According to ML-r2SCAN+U, tetragonal In2O6Sr3(103) (I4/mmm, no. 139) (from the bulk band edges) has an IP of 3.6 eV.

According to ML-r2SCAN, monoclinic Ba2CaO4Sr(001) (P2/m, no. 10) (from the bulk band edges) has an IP of 2.6 eV.